| Compound | Symmetry | Method | ⟨ω_ph⟩ [1/cm] |
|---|---|---|---|
| orthorhombic TiPdSi | Pnma | ML-r2SCAN | 235 |
| monoclinic BiCrAsO6 | C2 | ML-r2SCAN+U | 383 |
| triclinic Cs6TlGaSb4 | P-1 | ML-r2SCAN | 71.8 |
| orthorhombic CrSeBr (chromium selenide bromide) | Pmmn | ML-r2SCAN+rVV10 | 167 |
| Ba2MgP2 | Cmc21 | ML-r2SCAN+rVV10 | 163 |
| trigonal MgWF6 | P312 | ML-r2SCAN | 293 |
| rhombohedral La3Mg2VS8 | R-3m | ML-r2SCAN | 195 |
| AgAlSiSe4 | I-4 | ML-r2SCAN+rVV10 | 190 |
| cubic MnFe2Se4 | Fd-3m | ML-r2SCAN+U | 150 |
| hexagonal ScAgGe | P-62m | ML-r2SCAN | 154 |
| triclinic Ti2Ge3Pd3WSe12O7 | P1 | ML-r2SCAN+rVV10 | 241 |
| orthorhombic Ba2HfWN5 | Cmc21 | ML-r2SCAN | 314 |
| orthorhombic SrNiSn2 | Cmcm | ML-r2SCAN | 121 |
| monoclinic MgCoTeO6 | P21 | ML-r2SCAN+U | 422 |
| monoclinic AlV7O16 | C2/c | ML-r2SCAN+U | 413 |
| monoclinic K3SiTe3 | C2/m | ML-r2SCAN+rVV10 | 124 |
| orthorhombic Lu3CuO6 | Ibca | ML-r2SCAN+U | 326 |
| orthorhombic TlCdZrF7 | Cmcm | ML-r2SCAN | 231 |
| hexagonal Pa3Ti2Si3 | P63/mcm | ML-r2SCAN | 183 |
| orthorhombic CaMgPt | Pnma | ML-r2SCAN | 155 |
| triclinic Tm5Y11O24 | P1 | ML-r2SCAN | 319 |
| samarium aluminate perovskite | - | ML-r2SCAN+U | 393 |
| monoclinic ScAsO3 | C2/c | ML-r2SCAN+U | 359 |
| orthorhombic Y2Ta7Ge8 | Aem2 | ML-r2SCAN | 165 |